Predictions of a model fitted to DFT for possibly hypothetical materials (not calculations):

[ML-r²SCAN+rVV10] FeCoSn2Te8 (space group Cc, #9): plasma energy = 1.41 eV
[ML-r²SCAN] PrCd2 (space group P6/mmm, #191): plasma energy = 4.78 eV
[ML-r²SCAN] Ca18Mg3In2Fe (space group I4/mmm, #139): plasma energy = 2.09 eV
[ML-r²SCAN] Ba14SrIr (space group Imm2, #44): plasma energy = 1.20 eV
[ML-r²SCAN] Hf3B2Ir (space group P4/mmm, #123): plasma energy = 4.16 eV
[ML-r²SCAN] Co5H4Os4Pd4 (space group I4/mmm, #139): plasma energy = 3.80 eV
[ML-r²SCAN] Y4IrAl3 (space group Pmm2, #25): plasma energy = 2.89 eV
[ML-r²SCAN] Ba3EuNb2O9 (space group P-3m1, #164): plasma energy = 0.72 eV
[ML-r²SCAN] HfTaRu2 (space group Fm-3m, #225): plasma energy = 4.92 eV
[ML-r²SCAN] BaYAgFe (space group Amm2, #38): plasma energy = 2.04 eV
[ML-r²SCAN+U] Sr8Zr3Al3Ir2O24 (space group Fm-3m): plasma energy = 1.13 eV
[ML-r²SCAN] ZrCoAl (space group P4/nmm, #129): plasma energy = 3.23 eV